Machine-learning estimates, not calculations

Calculations on Ca on Mo's site next to Hf on Mo's site in 2H-MoS2 (P63/mmc) with ML-estimated HSE yield an E_bind (positive if bound) for (Ca_Mo–Hf_Mo)[2-] from Ca_Mo[-] + Hf_Mo[-] of 0.38 eV.

Calculations on hafnium substituting for silicon adjacent to tellurium substituting for oxygen in α-quartz silicon dioxide with surrogate HSE yield an E_bind (positive if bound) for (Hf_Si–Te_O)[2+] from Hf_Si[0] + Te_O[2+] of 1.84 eV.

With ML-predicted HSE, we obtain for sodium substituting for gallium adjacent to interstitial nitrogen in CuAu-I ordered In0.5Ga0.5As (P-4m2) (compositionally ordered alloy) an E_bind (positive if bound) for E_F at the CBM of 0.63 eV.

Calculations on boron substituting for gallium adjacent to sulfur substituting for arsenic in cubic gallium(III) arsenide with ML-predicted HSE yield an E_bind (positive if bound) for neutral defects of -0.27 eV.

With surrogate HSE, we obtain for potassium substituting for aluminum adjacent to silicon substituting for aluminum in w-aluminium nitride an E_bind (positive if bound) for neutral defects of 5.02 eV.

With ML-predicted HSE, we obtain for copper substituting for silicon adjacent to an oxygen-on-nitrogen antisite defect in sinoite (disilicon dinitride oxide) an E_bind (positive if bound) for neutral defects of 5.6 eV.

Calculations on B on Si's site next to Zn on Ge's site in zinc-blende SiGe (F-43m) (an ordered alloy) with ML-predicted HSE yield an E_bind (positive if bound) for (B_Si–Zn_Ge)[-] from B_Si[-] + Zn_Ge[2-] + 2 h⁺ of -0.23 eV.

Calculations on sodium substituting for hafnium adjacent to tin substituting for hafnium in baddeleyite-type hafnium dioxide with ML-HSE yield an E_bind (positive if bound) for E_F at midgap of 0.18 eV.

Calculations on germanium substituting for aluminum adjacent to interstitial lithium in sapphire (aluminium oxide) with ML-estimated HSE yield an E_bind (positive if bound) for (Ge_Al–Li_i)[2-] from Ge_Al[-] + Li_i[-] of 2.01 eV.

With surrogate HSE, we obtain for Ge on Sn's site next to Zn on Sn's site in α-SnO (P4/nmm) an E_bind (positive if bound) for neutral defects of 0.06 eV.

Calculations on gallium substituting for zinc adjacent to interstitial iron in zinc-blende ZnSe with ML-estimated HSE yield an E_bind (positive if bound) for (Ga_Zn–Fe_i)[-] from Ga_Zn[-] + Fe_i[0] of 0.32 eV.

With ML-predicted HSE, we obtain for arsenic substituting for oxygen adjacent to boron substituting for beryllium in wurtzite beryllia an E_bind (positive if bound) for (As_O–B_Be)[0] from As_O[-] + B_Be[+] of 2.4 eV.

With ML-predicted HSE, we obtain for Ag on C's site next to Sn on C's site in 3C-SiC (F-43m) an E_bind (positive if bound) for (Ag_C–Sn_C)[0] from Ag_C[0] + Sn_C[0] of 0.89 eV.

With ML-predicted HSE, we obtain for carbon substituting for oxygen adjacent to magnesium substituting for copper in cuprite (dicopper oxide) an E_bind (positive if bound) for (C_O–Mg_Cu)[+] from C_O[0] + Mg_Cu[+] of 0.34 eV.

Calculations on O on N's site next to Ta on Ga's site in wurtzite GaN (P63mc) with surrogate HSE yield an E_bind (positive if bound) for (O_N–Ta_Ga)[+] from O_N[+] + Ta_Ga[0] of 0.28 eV.

Calculations on Li on Ga's site next to interstitial Ga in β-Ga2O3 (C2/m) with ML-estimated HSE yield an E_bind (positive if bound) for (Li_Ga–Ga_i)[+] from Li_Ga[2-] + Ga_i[3+] of 4.16 eV.